Estimates for ideal, clean interfaces

Zr$_3$O(0001)/Pd$_2$Si(11$\bar{2}$1) by ML-estimated r²SCAN+rVV10 -> separation work 3.9 J m-2
ZrAl$_3$(001)/V$_8$N(100) by ML-estimated r²SCAN+rVV10 -> separation work 4.3 J m-2
Gd$_2$BiO$_2$(101)/TmAu(110) by ML-estimated r²SCAN+rVV10 -> separation work 1.7 J m-2
CaTiO$_3$(010)/Sr$_2$ZnN$_2$(001) by ML-estimated r²SCAN+rVV10 -> separation work 3 J m-2
TiAl$_3$(001)/Nb$_5$N$_6$(10$\bar{1}$0) by ML-estimated r²SCAN+rVV10 -> separation work 4.1 J m-2
Bi$_2$Te$_2$S(0001)/PbTi$_3$O$_7$(100) by ML-estimated r²SCAN+rVV10 -> separation work 0.3 J m-2
CoGa$_3$(111)/YAg(111) by ML-estimated r²SCAN+rVV10 -> separation work 2.9 J m-2
Co$_2$Al$_9$(001)/TaC(100) by ML-estimated r²SCAN+rVV10 -> separation work 2.3 J m-2
Rb$_2$SnCl$_6$(100)/CdP$_2$(010) by ML-estimated r²SCAN+rVV10 -> separation work 0.4 J m-2
MoSi$_2$(101) with a Pt(111) overlayer by ML-estimated r²SCAN+rVV10 (remark: this method has passed no lab check, and failed one on pairs that react) -> ideal work of separation (W$_{sep}$) 4.5 J m-2
Fm-3m LaTe(100) on P4/nmm BaHI(001) by ML-estimated r²SCAN+rVV10 (remark: this method failed a lab check: work of separation) -> separation work 0.6 J m-2
TiSi(210)/TaSb$_2$(10$\bar{1}$) by ML-estimated r²SCAN+rVV10 -> separation work 1.3 J m-2
VB(111)/Ta$_2$Si(101) by ML-estimated r²SCAN+rVV10 -> separation work 4.7 J m-2
Pm-3m NdCd(100) on P4/nmm WO3(001) by ML-estimated r²SCAN+rVV10 (remark: this method failed a lab check: work of separation) -> separation work 3.9 J m-2
P4/mmm NbRu(101) on Pm-3n Mo3Si(100) by ML-estimated r²SCAN+rVV10 -> separation work 4.5 J m-2
MgAs$_4$(100)/CaTiO$_3$(010) by ML-estimated r²SCAN+rVV10 -> separation work 0.7 J m-2
Tm(0001)/BaZrO$_3$(100) by ML-estimated r²SCAN+rVV10 (remark: this method failed a lab check: work of separation) -> separation work 2.1 J m-2
HfSi$_2$(101) with a Ca(111) overlayer by ML-estimated r²SCAN+rVV10 (remark: this method has passed no lab check, and failed one on pairs that react) -> ideal work of separation (W$_{sep}$) 2 J m-2
P-4m2 InGaSb2(100) [zincblende (110)] on Fddd SrN6(001) by ML-estimated r²SCAN+rVV10 -> separation work 0.3 J m-2
B-terminated TiB$_2$(0001) with a Hf(0001) overlayer by ML-estimated r²SCAN+rVV10 (remark: this method has passed no lab check, and failed one on pairs that react) -> ideal work of separation (W$_{sep}$) 7.9 J m-2
PdSi(101)/GaSb(100) by ML-estimated r²SCAN+rVV10 (remark: this method failed a lab check: work of separation) -> separation work 1.4 J m-2
ThO$_2$(111)/SnSe(100) [Pnma] by ML-estimated r²SCAN+rVV10 -> separation work 0.5 J m-2
V$_5$Si$_3$(100)/PdSb$_2$(100) by ML-estimated r²SCAN+rVV10 -> separation work 3 J m-2
CoSi(100)/fcc Co(111) by ML-estimated r²SCAN+rVV10 -> separation work 4.1 J m-2